Machine-learning estimates, not calculations

* 4H-SiC, complex of a Be atom occupying a Si site and Cr at a C site: surrogate HSE06 binding energy with pair and constituents neutral 4.6 eV